Surrogate-model predictions for real and hypothetical materials (not first-principles results):

We ran ML-DFT-r2SCAN on the (11-23) face of Ta4Se9 (space group R3m, #160) and found that its adsorption energy of O by r2SCAN is -0.18 eV.

When the (001) face of NiPd2Te2 (space group C2, #5) is calculated with ML-DFT-r2SCAN, the adsorption energy of H by r2SCAN is 0.14 eV.

We ran an ML model of the study of adsorption in HSE06+D4 (starting from r²SCAN's structures) on the (110) face of IrFeB (space group Fdd2, #43) and found that its adsorption energy of S by HSE06+D4 is -2.12 eV.

We ran ML-RPBE on the (001) surface of MnNi4 (space group P21/c) and found that its adsorption energy of OOH by RPBE is 3.26 eV.

When the (104) surface of Ca2AuSb (space group Amm2) is calculated with ML-RPBE, the adsorption energy of CO by RPBE is -0.53 eV.

We ran an ML model of the study of adsorption in HSE06 (starting from r²SCAN's structures) on the (001) face of Y3Ti3Ga8 (space group Immm, #71) and found that its adsorption energy of H2O by HSE06 is -0.80 eV.

When the (112) face of SiO(SO4) (space group C2/c, #15) is calculated with an ML model of the study of adsorption in HSE06+D4 (starting from r²SCAN+rVV10's structures), the adsorption energy of O by HSE06+D4 is 3.29 eV.

When the (001) surface of SrAg6Si2 (space group P4/mmm) is calculated with ML-RPBE, the adsorption energy of S by RPBE is -1.57 eV.

We ran ML-RPBE on the (100) face of In3Te4 (space group I-43m, #217) and found that its adsorption energy of H by RPBE is 0.31 eV.

We ran ML-RPBE on the (11-21) face of AcPtBi (space group P-62m, #189) and found that its adsorption energy of N by RPBE is 0.37 eV.

We ran ML-RPBE on the (01-18) face of NiPd (space group R-3m, #166) and found that its adsorption energy of OH by RPBE is 0.16 eV.

We ran ML-RPBE on the (100) face of La4AlZn3Sn8Pt5 (space group Pm, #6) and found that its adsorption energy of N by RPBE is -0.29 eV.

We ran an ML model of the study of adsorption in HSE06+D4 (starting from r²SCAN's structures) on the (0001) face of ScMo2Al2N2 (space group P6_3/mmc, #194) and found that its adsorption energy of H by HSE06+D4 is -0.73 eV.

We ran an ML model of the study of adsorption in HSE06 (starting from r²SCAN's structures) on the (103) surface of Al2HfO2 (space group I4/mmm) and found that its adsorption energy of OH by HSE06 is -1.65 eV.

We ran ML-RPBE on the (100) face of Ba4ZrSe3 (space group Pm-3m, #221) and found that its adsorption energy of N by RPBE is -1.45 eV.

When the (20-1) face of Ba2PtCu (space group P2_1/m, #11) is calculated with ML-RPBE, the adsorption energy of O by RPBE is -1.12 eV.

When the (111) face of ordered NiPdSn0.5Si0.5 (space group P4mm, #99) is calculated with an ML model of the study of adsorption in HSE06 (starting from r²SCAN's structures), the adsorption energy of OH by HSE06 is -0.33 eV.

When the (010) surface of Sc8As3Se4 (space group C2/m) is calculated with ML-RPBE, the adsorption energy of N by RPBE is -2.11 eV.

We ran ML-RPBE on the (111) face of Co7PtSi16 (space group Fm-3m, #225) and found that its adsorption energy of N by RPBE is 0.53 eV.

We ran ML-DFT-r2SCAN on the (11-1) face of Tm2Ir2Be (space group C2/c, #15) and found that its adsorption energy of O by r2SCAN is -2.55 eV.

We ran ML-RPBE on the (10-1) face of OsBiSe (space group P2_1/c, #14) and found that its adsorption energy of CO by RPBE is -2.05 eV.

We ran ML-DFT-r2SCAN on the (001) surface of ZrTaSe (space group P4/nmm) and found that its adsorption energy of CO by r2SCAN is -0.24 eV.

When the (121) face of CrAg4 (space group I4/m, #87) is calculated with ML-RPBE, the adsorption energy of CO by RPBE is -0.51 eV.

When the (100) face of NiAsTe (space group P2_13, #198) is calculated with an ML model of the study of adsorption in HSE06 (starting from r²SCAN's structures), the adsorption energy of H2O by HSE06 is -0.32 eV.